Estimated by a model fitted to DFT

C2/m TiO(20-1) on Fm-3m SnF3(100)
functional: ML-r²SCAN+rVV10
remark: this method failed a lab check: work of separation
ideal work of separation: 2.22 J/m^2

face-centered cubic Pb (111)/cubic LiZn (100) junction
functional: ML-r²SCAN+rVV10
ideal work of separation: 1.33 J/m^2

interface between Ce (001) and orthorhombic perovskite-type CaSnO3 (001)
functional: ML-r²SCAN+rVV10
remark: this method failed a lab check: a work of adhesion's change between two substrates
ideal work of separation: 3.62 J/m^2

monoclinic Ta6S (100)/orthorhombic ZnSiN2 (010) junction
functional: ML-r²SCAN+rVV10
remark: this method failed a lab check: work of separation
ideal work of separation: 3.05 J/m^2

cubic Laves phase ZrW2 (111)/cubic NiAl (111) junction
functional: ML-r²SCAN+rVV10
ideal work of separation: 4.68 J/m^2

cubic HfRu (110)/tetragonal MnIr (101) junction
functional: ML-r²SCAN+rVV10
ideal work of separation: 4.38 J/m^2

R-3m Bi(0001) on Ibam Ti6Ge5(011)
functional: ML-r²SCAN+rVV10
ideal work of separation: 1.45 J/m^2

P4/nmm TaMoN(001) on Pnnm RuAs2(010)
functional: ML-r²SCAN+rVV10
remark: this method failed a lab check: work of separation
ideal work of separation: 1.55 J/m^2

tetragonal TiGa3 (112)/trigonal Li2ZrF6 (10-10) junction
functional: ML-r²SCAN+rVV10
remark: this method failed a lab check: work of separation
ideal work of separation: 0.28 J/m^2

rhombohedral LiPb (10-11)/tetragonal PtS (112) junction
functional: ML-r²SCAN+rVV10
remark: this method failed a lab check: work of separation
ideal work of separation: 2.27 J/m^2

β-Co (111)/trigonal AlPO4 (0001) junction
functional: ML-r²SCAN+rVV10
remark: this method failed a lab check: work of separation
ideal work of separation: 1.48 J/m^2

hexagonal Ta2AlC (0001)/cubic ScB12 (111) junction
functional: ML-r²SCAN+rVV10
ideal work of separation: 8.12 J/m^2

Pm-3m SrMg(100) on Pm-3m NdHg(100)
functional: ML-r²SCAN+rVV10
ideal work of separation: 1.75 J/m^2

interface between CoAl (110) and Ga2O3 (0001) (corundum type)
functional: ML-r²SCAN+rVV10
remark: this method failed a lab check: a work of adhesion's change between two substrates
ideal work of separation: 1.34 J/m^2

hexagonal VB2 (10-12)/hexagonal Hf (10-11) junction
functional: ML-r²SCAN+rVV10
ideal work of separation: 5.46 J/m^2

Pm-3n Mo3Ge(100) on C2/m TaAs2(20-1)
functional: ML-r²SCAN+rVV10
ideal work of separation: 3.16 J/m^2

face-centered cubic Pb (100)/tetragonal GeO2 (100) junction
functional: ML-r²SCAN+rVV10
remark: this method failed a lab check: work of separation
ideal work of separation: 0.46 J/m^2

orthorhombic SrSn (010)/tetragonal Ta5Si3 (110) junction
functional: ML-r²SCAN+rVV10
ideal work of separation: 1.8 J/m^2

B2 YbIn (111)/trigonal Ti6O (10-10) junction
functional: ML-r²SCAN+rVV10
ideal work of separation: 2.96 J/m^2

trigonal Co2AlSi2 (0001)/hexagonal TaS2 (0001) junction
functional: ML-r²SCAN+rVV10
ideal work of separation: 1.04 J/m^2

tetragonal NbRu (101)/cubic Fe (100) junction
functional: ML-r²SCAN+rVV10
ideal work of separation: 4.6 J/m^2

orthorhombic CoB (210)/layered hexagonal MgMoN2 (10-10) junction
functional: ML-r²SCAN+rVV10
remark: this method failed a lab check: work of separation
ideal work of separation: 2.01 J/m^2

orthorhombic PtSi (100)/cubic RbH (100) junction
functional: ML-r²SCAN+rVV10
remark: this method failed a lab check: work of separation
ideal work of separation: 1.03 J/m^2

orthorhombic AlGaN2 (100) [wurtzite (11-20)]/rhombohedral CaCO3 (10-14) junction
functional: ML-r²SCAN+rVV10
ideal work of separation: 1.18 J/m^2

interface between Ag (111) and Si-terminated 312 MAX-type Ti3SiC2 (0001)
functional: ML-r²SCAN+rVV10
remark: this method has passed no lab check, and failed one on pairs that react
ideal work of separation: 2.19 J/m^2

cubic Li2Te (111)/rhombohedral Bi2Se3 (0001) junction
functional: ML-r²SCAN+rVV10
ideal work of separation: 0.25 J/m^2

A15 Nb3Te (111)/orthorhombic IrSi (010) junction
functional: ML-r²SCAN+rVV10
ideal work of separation: 3.76 J/m^2

tetragonal MnAl (201)/orthorhombic Pt3Ge2 (101) junction
functional: ML-r²SCAN+rVV10
ideal work of separation: 3.11 J/m^2

orthorhombic YGe3 (010)/cubic TmAu (100) junction
functional: ML-r²SCAN+rVV10
ideal work of separation: 3.16 J/m^2

MAX-phase Ti2GaN (0001)/hexagonal YCu5 (0001) junction
functional: ML-r²SCAN+rVV10
ideal work of separation: 4.58 J/m^2

AlB2-type YbSi2 (11-20)/monoclinic Ir4Si5 (10-1) junction
functional: ML-r²SCAN+rVV10
ideal work of separation: 2.36 J/m^2

C2/m Nb2Se(001) on Pm-3m TbZn(100)
functional: ML-r²SCAN+rVV10
ideal work of separation: 2.32 J/m^2